CaO-SnO₂ glass (38 mol% SnO₂, balance CaO)
functional: ML-r2SCAN+rVV10
remark: a learned potential made the glass
E-modulus: 88 GPa

Al₀.₈₃Ta₀.₁₇O₀.₆₇N₀.₆₇ glass
functional: ML-r2SCAN+rVV10
remark: a learned potential made the glass
E-modulus: 184 GPa

SnO₂-Ga₂O₃-HfO₂ glass (19 mol% HfO₂ and 11.7 mol% Ga₂O₃, balance SnO₂)
functional: ML-r2SCAN+rVV10
remark: a learned potential made the glass
E-modulus: 133 GPa

Ge₅₀P₂₈Te₂₂ glass
functional: ML-r2SCAN+rVV10
remark: a learned potential made the glass
E-modulus: 46.3 GPa